At the ML-HSE06 hybrid DFT level, HgCoO5S (P-1, no. 2) shows a predicted minimum vertical gap between the valence and conduction bands of 3.39 eV.
At the ML-r2SCAN meta-GGA level, ZnV36Si17N18 (P-6m2, no. 187) shows a calculated density of 5.47 g/cc.